Surrogate-model predictions

Formula	Space group	System	Theory	Remark	Result
monoclinic HfO2	-	Cd_Hf-Li_i complex	estimated HSE06	shallow levels aren't counted	thermodynamic 0/-1 level above the valence band 0.85 eV
4H-SiC	P63mc	nearest-neighbor pair of sulfur on the carbon site and bismuth substituting for silicon	ML-HSE06	shallow levels aren't counted	thermodynamic +1/0 level above the valence band 2.76 eV